At the ML-r2SCAN level, Sr2Zn5Ge [Cmcm, no. 63] shows an electrical resistivity at 300 K of 60 μΩ·cm.
At the ML-PBEsol level, InFe4Al8 [I4/mmm, no. 139] shows an electrical resistivity at 300 K of 26 μΩ·cm.
At the ML-r2SCAN level, NdAu2In [Fm-3m, no. 225] shows an electrical resistivity at 300 K of 34 μΩ·cm.
According to ML-r2SCAN, Ti4SiN2 [Cmcm, no. 63] has an electrical resistivity at 300 K of 48 μΩ·cm.
According to ML-PBEsol with spin–orbit coupling, FeIrSn [P3, no. 143] has an electrical resistivity at 300 K of 90 μΩ·cm.
At the ML-PBEsol level, Al7SiIr4 [I41/acd, no. 142] shows an electrical resistivity at 300 K of 42 μΩ·cm.
According to ML-r2SCAN, La6Cu6As17 [I-43m, no. 217] has an electrical resistivity at 300 K of 80 μΩ·cm.
At the ML-r2SCAN level, Y3Hf2Ga3N3 [P1, no. 1] shows an electrical resistivity at 300 K of 52 μΩ·cm.
According to ML-r2SCAN, TiNi15Sn4 [P4/mmm, no. 123] has an electrical resistivity at 300 K of 43 μΩ·cm.
At the ML-PBEsol level, LiRu7N [Cmc21] shows an electrical resistivity at 300 K of 17 μΩ·cm.
According to ML-r2SCAN, La2Pd9RuSe3N3 [Pmmm, no. 47] has an electrical resistivity at 300 K of 86 μΩ·cm.
According to ML-PBEsol, BaZnIn [P-43m] has an electrical resistivity at 300 K of 79 μΩ·cm.
According to ML-r2SCAN, Ni3SnGe2 [Pnn2, no. 34] has an electrical resistivity at 300 K of 12 μΩ·cm.
At the ML-r2SCAN level, Hf6ZrN7 [C2/m, no. 12] shows an electrical resistivity at 300 K of 20 μΩ·cm.
According to ML-r2SCAN, FeTeSe [P213, no. 198] has an electrical resistivity at 300 K of 76 μΩ·cm.
According to ML-r2SCAN, Ba4PtCu [P2/m, no. 10] has an electrical resistivity at 300 K of 41 μΩ·cm.
According to ML-r2SCAN, Pr2Al3V3Zn2Ir2 [P4/mmm, no. 123] has an electrical resistivity at 300 K of 82 μΩ·cm.
According to ML-r2SCAN, Mg2Ir5As3 [Cmc21, no. 36] has an electrical resistivity at 300 K of 106 μΩ·cm.
At the ML-r2SCAN level, NdAg2Ga [Fm-3m, no. 225] shows an electrical resistivity at 300 K of 43 μΩ·cm.
At the ML-r2SCAN level, DyNiSb2 [P4/nmm, no. 129] shows an electrical resistivity at 300 K of 42 μΩ·cm.
At the ML-r2SCAN level, TiAl2Ge2 [Fddd, no. 70] shows an electrical resistivity at 300 K of 29 μΩ·cm.
According to ML-PBEsol, Y4Sc4NiGe6Au [Pmm2, no. 25] has an electrical resistivity at 300 K of 71 μΩ·cm.
At the ML-r2SCAN level, Y5Zr2Fe2Si4 [Imm2, no. 44] shows an electrical resistivity at 300 K of 143 μΩ·cm.
At the ML-r2SCAN level, Sc2HfTaIr4 [Cm, no. 8] shows an electrical resistivity at 300 K of 21 μΩ·cm.